# Values estimated by a neural network for real and hypothetical materials (not calculations)

Zn2SrN2 (C2/m) / ML-r2SCAN / ε(0) 19.7
SrZn2Cl6 (P4_2/mnm) / ML-r2SCAN / ε(0) 8.2
MoLi2S4 (P-42m) / ML-r²SCAN and r²SCAN+rVV10 / ε(0) 5.27
Cr2ZrSi2O12 (C2/c) / ML-r²SCAN+U and HSE06 / ε(0) 8.5